{"compound": "trigonal RbCdInBr6", "space_group": "P312, No. 149", "method": "ML-HSE06 hybrid DFT", "predicted least direct gap with spin-orbit coupling [eV]": 3.84}
{"compound": "PbAc2S4", "space_group": "I-42d", "method": "ML-r2SCAN+rVV10", "predicted least direct gap with spin-orbit coupling [eV]": 2.47}